Estimates, from a fitted model

Table. ML-estimated volume per atom V₀ [Å³/atom].
KGdNb2O7 | 14.13
HgH4C6ClNO2 | 12.22
CuSiCo | 11.57
Fd-3m EuMn2 | 20.0
KH3C2N2O3 | 11.00
Sr3Al2As6H6O18 | 12.75
SmCoSbF | 18.06
YSn3Os | 22.6
I4/mmm SrOs2Sb2 | 22.3
Pnma Co2SeCl2O3 | 16.41
ErO2Cr | 12.62
CsAsO3 | 19.94
KTlGe3.6C0.4N4 | 16.84
Rb3Cu2As4HO14 | 15.33
Cs3VMo3H4O15 | 16.00
SbGa4 | 23.1